1. amorphous SiO2/HfO2 stack with an oxide layer whose cations are 50% magnesium and 50% strontium at a combined areal density of 10.9×10¹⁴ cm⁻²: ML-r2SCAN (remark: a learned potential made the glass; this method failed a lab check; the HfO2 is largely crystalline) threshold shift -0.820 V
2. Fe5Cu4(301) slab (space group I4/mmm): an ML model of the study of adsorption in HSE06 (starting from r2SCAN's structures) adsorption energy of N by HSE06 -0.52 eV
3. rhombohedral BaTiO3 (11-20)/rhombohedral Ga3PO7 (11-20) stack: ML-r2SCAN+rVV10 with HSE06 band edges valence offset (film less substrate) 0.83 eV
4. melt-quenched amorphous 89Nb2O5-11P2O5 (mol%): ML-r2SCAN+rVV10 (remark: a learned potential made the glass) formation energy -2.78 eV/atom